formula; symmetry; theory; cohesive energy [eV/atom]
Hf₃₆SnSi₁₇C₁₈; No. 187; ML-r2SCAN; 7.08
YCo₃Ca₂; No. 191; ML-r2SCAN; 3.79
CaPdBi₂; No. 164; ML-r2SCAN+rVV10; 3.52
GeAu2Ir3; Pmma; ML-r2SCAN; 5.28
Sc₁₂ZnIn₃; No. 123; ML-r2SCAN; 3.86
YCu₂Ag₁₀; No. 12; ML-r2SCAN; 3.14
Ga₅GeAs₃Se; No. 1; ML-r2SCAN+rVV10; 3.53
Al₄Si₄TeSe₃N₄F₈; No. 2; ML-r2SCAN+rVV10; 5.28
Ti3GaC; Cmcm; ML-r2SCAN; 5.69
Fe₃IrS₆; No. 206; ML-r2SCAN; 4.32
La₆Y₁₅Ga₃Ru; No. 2; ML-r2SCAN; 4.21
Tm₂Hf₂Zr₃Ni₆; No. 26; ML-r2SCAN; 5.50
GdTaON₂; No. 33; ML-r2SCAN; 7.12
AuGaF₅; No. 71; ML-r2SCAN; 3.55
InP₃F₁₂; No. 198; ML-r2SCAN+rVV10; 4.11
YCuPd; No. 2; ML-r2SCAN; 4.62
Sr₃TlO; No. 221; ML-r2SCAN+rVV10; 3.68
Mg₄Nb₃Cu₄Sn₆Rh₂; No. 6; ML-r2SCAN; 4.06
Ca₃La₂ScFe₃; No. 128; ML-r2SCAN; 3.40
SiBAsO₆; No. 19; ML-r2SCAN+rVV10; 5.68
Hg₃Ga₂Cr₁₂S₂₄; No. 119; ML-r2SCAN; 3.85
Y₂ZrNbN₅; No. 36; ML-r2SCAN; 6.62
MoSeCl₁₀; No. 164; ML-r2SCAN; 2.54
LaYZnTiN₄; No. 9; ML-r2SCAN; 5.57
Ca4PuTe5; I4/mmm; ML-r2SCAN; 4.11
Sr2RhZn; R3m; ML-r2SCAN; 2.97
Na2InBO4; I-4; ML-r2SCAN; 4.82
Zr₆Al₇; No. 66; ML-r2SCAN; 5.09
Al₂WN₄; No. 63; ML-r2SCAN; 5.81
KNiBO₃; No. 73; ML-r2SCAN; 5.33
Ti₃RuO₈; No. 164; ML-r2SCAN; 6.26
MgZnAl; No. 189; ML-r2SCAN; 2.26